crystal & symmetry & system & functional & swap energy ΔE$_{swap}$ for two nearby atoms [eV] \\
\hline
Bi$_8$NpYBa$_{15}$O$_{38}$ & #148 & pair of Np_Bi and Bi_Np antisite defects, charge: 0 & ML-r2SCAN & -0.03 \\
Mg$_2$VO$_7$Sb & #8 & Mg–V exchange defect, charge: 0 & ML-r2SCAN & 3.29 \\
Cu$_2$Nb$_3$Se & #213 & pair of Cu_Nb and Nb_Cu antisite defects, charge: 0 & ML-r2SCAN & 1.47 \\
Tl2Te2O5 & P21/c & Te and Tl on each other's sites, charge: 0 & ML-r²SCAN+rVV10 & 1.24 \\
ZrLa$_6$O$_{12}$ & #148 & pair of Zr_La and La_Zr antisite defects, charge: 0 & ML-r2SCAN & 0.24 \\
Ti$_3$Li$_2$N$_4$ & #166 & pair of Ti_Li and Li_Ti antisite defects, charge: 0 & ML-r2SCAN & 1.34 \\
SnAg$_2$Y & #225 & pair of Ag_Sn and Sn_Ag antisite defects, charge: 0 & ML-r2SCAN & 0.93 \\
Co$_5$B$_2$P & #140 & pair of B_Co and Co_B antisite defects, charge: 0 & ML-r2SCAN & 2.84 \\
Sc$_6$CN$_2$ & #12 & pair of Sc_N and N_Sc antisite defects, charge: 0 & ML-r2SCAN & 7.38 \\
Au$_4$PtCu$_2$Co$_{12}$Ti$_{15}$ & #162 & pair of Au_Co and Co_Au antisite defects, charge: 0 & ML-r2SCAN & -0.10 \\
Sr$_5$Ba$_2$B$_4$S$_{13}$ & #15 & pair of Sr_B and B_Sr antisite defects, charge: 0 & ML-r2SCAN & 3.36 \\
LaNi4Pd8 & I4/mmm & Ni and Pd on each other's sites, charge: 0 & ML-r2SCAN & 0.09 \\
SrSiO$_3$ & #61 & pair of Sr_Si and Si_Sr antisite defects, charge: 0 & ML-r2SCAN & 5.94 \\
Zn$_2$AuIr & #123 & pair of Au_Zn and Zn_Au antisite defects, charge: 0 & ML-r2SCAN & 0.56 \\
Zr$_2$ZnF$_{10}$ & #15 & pair of Zn_Zr and Zr_Zn antisite defects, charge: 0 & ML-r2SCAN & 1.32 \\
Cu$_4$Y$_3$ & #139 & pair of Cu_Y and Y_Cu antisite defects, charge: 0 & ML-r2SCAN & 2.30 \\
Si$_{16}$SeS$_{31}$ & #5 & pair of Si_S and S_Si antisite defects, charge: 0 & ML-r²SCAN+rVV10 & 4.47 \\
Zr$_5$ScMg$_6$N$_{12}$ & #14 & pair of Zr_Mg and Mg_Zr antisite defects, charge: 0 & ML-r2SCAN & -0.26 \\
CuSr$_2$Ge$_2$O$_7$ & #113 & pair of Cu_Ge and Ge_Cu antisite defects, charge: 0 & ML-r2SCAN & 1.70 \\
Fe$_8$VZr$_3$ & #160 & pair of Zr_Fe and Fe_Zr antisite defects, charge: 0 & ML-r2SCAN & 1.33 \\
Al$_3$Zn$_2$Ge$_3$Bi & #1 & pair of Al_Ge and Ge_Al antisite defects, charge: 0 & ML-r2SCAN & 0.55 \\
cubic Mo$_2$ZrO$_8$ & #198 & pair of Mo_Zr and Zr_Mo antisite defects, charge: 0 & ML-r2SCAN & 2.80 \\
HfDy$_2$O$_5$ & #62 & pair of Dy_Hf and Hf_Dy antisite defects, charge: 0 & ML-r2SCAN & 1.65 \\
InZn$_2$NaTe$_4$ & #121 & pair of In_Zn and Zn_In antisite defects, charge: 0 & ML-r²SCAN+rVV10 & 0.08 \\
Sn$_7$Cd$_2$Ti$_2$Te$_{20}$ & #63 & pair of Te_Ti and Ti_Te antisite defects, charge: 0 & ML-r²SCAN+rVV10 & 1.84 \\
Sr23LuSn4O32 & Cmmm & Sr and O on each other's sites, charge: 0 & ML-r2SCAN & 6.05 \\
Al$_2$GaN$_3$ & #8 & pair of Al_Ga and Ga_Al antisite defects, charge: 0 & ML-r2SCAN & -0.08 \\
HfLuY$_2$GdO$_8$ & #15 & pair of Y_Hf and Hf_Y antisite defects, charge: 0 & ML-r2SCAN & 0.88 \\
AlSc$_4$B$_6$ & #65 & pair of Al_Sc and Sc_Al antisite defects, charge: 0 & ML-r2SCAN & 2.51 \\
CdGa2S4 & Fd-3m & Ga and Cd on each other's sites, charge: 0 & ML-r2SCAN & 0.42 \\
C$_4$H$_{10}$N$_2$O$_{10}$Zn & #15 & pair of C_O and O_C antisite defects, charge: 0 & ML-r²SCAN+rVV10 & 3.46 \\
Ni$_2$Ti & #139 & pair of Ni_Ti and Ti_Ni antisite defects, charge: 0 & ML-r2SCAN & 1.54 \\